Neither calculated nor measured, every value below is a machine-learned model's estimate of what the named method would find. Some random noise has been added.

For the In(101)-on-Sr-ended SrVO3(001) (cubic perovskite structure) interface carrying Cl at 5.5 atoms per nm² (remark: this method has passed no lab check, and failed one on pairs that react), the ML-estimated r2SCAN+rVV10 impurity-modified work of separation is 0.54 J/m².
We consider S occupying one Si site at the interface of Si(111) with an overlayer of Ti5Sn3 (remark: an idealized interface), for which the ML-estimated r2SCAN minimum segregation energy (interface minus semiconductor interior, at the most favourable site) is -2.4 eV.
For a system consisting of W (bcc) on Si(001) with one Pd atom in an interstitial position at the interface (remark: an idealized interface), the ML-estimated r2SCAN interfacial dopant segregation energy is -1.3 eV.
Using ML-estimated r2SCAN+rVV10, we find that the separation energy per unit area (after relaxation, impurity kept on the side that minimizes the energy) for an interface holding 9.2e14 atoms/cm² of B between Pb(001) and molybdenum disilicide-type WSi2(110) (remark: this method has passed no lab check, and failed one on pairs that react) is 1.1 J/m2.
With the ML-estimated r2SCAN functional, the dopant segregation energy (best interface site relative to the semiconductor interior, negative if the interface is preferred) for Pt3Pb on Si(001) with a substitutional Bi atom at the interface (remark: an idealized interface) works out to -0.9 eV.
With exchange and correlation described by ML-estimated HSE06, the association energy (energy released on pairing, with all species neutral) for a pair of adjacent defects in Sc2O3 comprising the Cu_Sc substitutional defect and a vacancy on the O sublattice is about 5.51 eV.
The ML-estimated HSE06 prediction for the binding energy of a pair of adjacent defects in germanium comprising the W_i defect and Pd occupying one Ge site (remark: all defects neutral) is 2.14 eV.
For the Sb(0001)/Si-ended W5Si3-type W5Si3(110) junction incorporating Mn impurities at 8.2e14 cm⁻² (remark: this method has passed no lab check, and failed one on pairs that react), the interfacial work of separation expected from ML-estimated r2SCAN+rVV10 is about 2.6 J/m2.
Property: segregation energy per atom (most stable interface position minus a position inside the semiconductor); system: a single Na interstitial at the Si(001) face beneath a layer of amorphous ErLaO3 (remark: an idealized interface; a learned potential made the glass); ML-estimated r2SCAN value: about -3.5 eV.
The ML-estimated r2SCAN functional places the relaxed work of adhesion for Bi(0001) in contact with W-ended CuAl2-type W2B(001) across an interface containing 13.8 atoms/nm² of Zr (remark: not checked against measurements) at 2.3 J/m2.
We consider interstitial Pt at the interface that Si(110) forms with Al (remark: an idealized interface), for which the ML-estimated r2SCAN segregation energy (energy change on moving the dopant from inside the semiconductor to its most stable interface site) is -3.55 eV.
With the ML-estimated r2SCAN+rVV10 functional, the work of adhesion (energy per area to part the interface into relaxed surfaces, leaving the impurity where the energy is lower) for a film of Ag(111) on sinoite-type Si2N2O(010) with 11.6 H atoms per square nanometre at the interface (remark: this method failed its lab check) works out to 0.35 J/m².
ML-estimated HSE06 | interstitial Nb bound to a cluster of two In substituted next to a vacancy in Ge (Fd-3m) | sequential binding energy (energy with which the preformed neutral cluster holds one further neutral interstitial) | about 2.06 eV
